Estimated by a model fitted to DFT

With ML-HSE06, we obtain for La occupying one B site and substitutional Ti on the B site on neighbouring sites in zinc-blende BAs a binding energy (positive if they attract) (Fermi level at the conduction band's bottom) of 0.21 eV.